Estimates for ideal, clean interfaces

compound	theory	remark	work of separation [J/m^2]
hexagonal YCuO2 (11-20)/cubic Ge (110) interface	ML-r2SCAN+rVV10	-	1
AlB2-type YbSi2 (11-20)/rhombohedral Al2O3 (0001) interface	ML-r2SCAN+rVV10	this method failed a lab check: work of separation	1.6
I-42m Cu2ZnGeS4(110) on Ama2 Sr2GeSe4(100)	ML-r2SCAN+rVV10	-	0.9
rhombohedral Ni3Se2 (01-12)/tetragonal BiOI (001) interface	ML-r2SCAN+rVV10	this method failed a lab check: work of separation	0.2
α-CdP2 (100)/cubic SiGe (110) interface	ML-r2SCAN+rVV10	-	1.3
Pm-3m ScAl3(110) on P21/c Ca3WO6(10-1)	ML-r2SCAN+rVV10	this method failed a lab check: work of separation	1.9
Pm-3m Pd3Sn(100) on Fdd2 Y3Ge5(001)	ML-r2SCAN+rVV10	-	4.1
interface between Y (0001) and Sc2Si2O7 (110) (thortveitite type)	ML-r2SCAN+rVV10	this method failed a lab check: a work of adhesion's change between two substrates	1.6